These calculated values have been blurred a little, so none is exact

1. alpha-Al2O3 (space group R-3c), F at a site normally held by O and an interstitial H atom on neighbouring sites: approximate HSE06 +2/0 thermodynamic level (from VBM) 5.35 eV
2. Hf0.5Zr0.5O2 in hafnia's polar orthorhombic form, with Hf and Zr in alternate (001) planes, nearest-neighbour configuration of F occupying one O site and the Sr-on-Hf substitution: approximate HSE06 binding energy of the complex formed via F_O(-1) + Sr_Hf(-2) → F_O–Sr_Hf(-3) 0.32 eV
3. diamond cubic Si (space group Fd-3m), Mn_i interstitial beside Ga at a Si site: approximate HSE06 binding energy, neutral complex from neutral partners 2.17 eV
4. hexagonal La2O3, -4 state of the Ca_La–V_La complex: approximate HSE06 (remark: The guest and the vacancy have formal charges of one sign, so they may repel, and be kept together only by the definition) long-range migration barrier (within the (0 0 1) plane) 1.64 eV
5. hexagonal GaN, Be on Ga's site next to Zn on Ga's site: approximate HSE06 binding energy evaluated at the conduction band's bottom -0.87 eV
6. strontium titanium trioxide (SrTiO3) (space group I4/mcm, tetragonal), interstitial vanadium diffusion, tetragonal, net charge +5: approximate hybrid DFT (HSE06) migration barrier (in all three dimensions) 1.97 eV
7. monoclinic HfO2, vacant Hf site beside Sn replacing a Hf atom: approximate HSE06 (remark: the host may rearrange around Sn_Hf–v_Hf(0); the host may rearrange around Sn_Hf–v_Hf(-1); Sn_Hf–v_Hf can rearrange into a lower defect) 0/-1 transition level relative to the CBM (downward) 4.77 eV
8. zinc-blende GaAs, O_As substitutional defect and the N_As substitutional defect side by side: approximate HSE06 (remark: the host may rearrange around N_As–O_As(-1); the host may rearrange around O_As(-1)) Fermi-level-dependent binding energy at the conduction band's bottom 0.26 eV
9. ZrSiO4 (space group I41/amd), Cr_int in charge state +3, zircon-type, unpaired electrons: 3: approximate r2SCAN hopping barrier for long-range diffusion (along [0 0 1]) 1.54 eV
10. 2H-AlN, complex of one Si atom in place of a host Al atom and a single Zr atom replacing Al at nearest-neighbour separation: approximate HSE06 +1/0 ionization level above the VBM 4.3 eV
11. β-Ga2O3, Zr on Ga's site next to interstitial H: approximate HSE06 binding energy of the neutral pair 0.89 eV
12. LaAlO3, Na_int(+1), rhombohedral: approximate r2SCAN diffusion barrier (in all three dimensions) 1 eV
13. 3C-SiC, substitutional B on the C site adjacent to the Si monovacancy: approximate HSE06 (remark: B_C–v_Si(0) can rearrange into a lower defect; B_C–v_Si(-1) can rearrange into a lower defect) transition level below conduction band (0/-1) 1.33 eV
14. monoclinic ZrO2 (space group P21/c), complex of Ta on the Zr site and the O vacancy: approximate HSE06 Fermi-level-dependent binding energy at the host's own trapped hole's level -0.17 eV
15. zircon-type HfSiO4, vacant O site: approximate HSE06 (remark: some electrons of v_O(-3) may be the host's own) -2/-3 level relative to the VBM 7.34 eV
16. bixbyite Y2O3, Al at an Y site paired with a N_O substitution: approximate HSE06 binding energy (positive if they attract) (Al_Y(0) + N_O(+2) → Al_Y–N_O(+2)) 1.95 eV
17. CaF2 (space group Fm-3m), Y_Ca-H_i pair: approximate HSE06 binding energy (positive if they attract) (between neutral defects) 4.04 eV
18. zinc-blende ZnSe, complex of a vacant Zn site and Al occupying one Zn site at nearest-neighbour separation: approximate HSE06 (remark: the host may rearrange around Al_Zn–v_Zn(+1)) complex binding energy for total charge +1 0.24 eV
19. wurtzite BeO, +4 state of mobile interstitial Si: approximate r2SCAN (remark: In r2SCAN another form that isn't compact lies up to 0.5 eV below the one that the barrier counts from) migration barrier (within the (0 0 1) plane) 2.57 eV
20. InGaZnO4 (space group P2/m), N_O-Sn_In pair, an ordered alloy: approximate HSE06 binding energy (positive if they attract) (between neutral defects) 1.83 eV
21. bixbyite Sc2O3, Zr_Sc-V_O pair: approximate HSE06 ε(+1/0) referenced to the valence band edge 5.14 eV
22. cubic InP (space group F-43m), P occupying one In site immediately neighbouring the In monovacancy: approximate HSE06 (remark: P_In–v_In can rearrange into a lower defect; v_In can rearrange into a lower defect) defect-pair binding energy for P_In(+2) + v_In(-2) → P_In–v_In(0) 1.48 eV
23. ZnS (space group F-43m), Se migration by the vacancy mechanism, zinc-blende, on S's site, paired with a vacancy of S, charge +2: approximate r2SCAN diffusion barrier (in all three dimensions) 1.8 eV
24. B1 MgO, B_Mg-N_O complex: approximate HSE06 neutral complex dissociation energy 5.1 eV